Machine-learning estimates, not calculations

We ran ML-estimated r2SCAN on the Nb interstitial in the +2 charge state in Si (Fd-3m) (diamond-cubic) and found that its migration enthalpy is 2.09 eV. When interstitial Nb carrying total charge +3 in InGaAs2 (ordered zinc-blende) is calculated with ML-estimated r2SCAN, the migration enthalpy is 1.17 eV. We ran estimated r2SCAN on sulfur migration by the interstitial mechanism in ZnO (P63mc) (wurtzite, charge +4) and found that its diffusion barrier is 1.68 eV. We ran surrogate r2SCAN on Nb_In bound to a nearest-neighbour In vacancy in charge state -1 in bixbyite In2O3 and found that its rate-limiting migration barrier is 3.03 eV.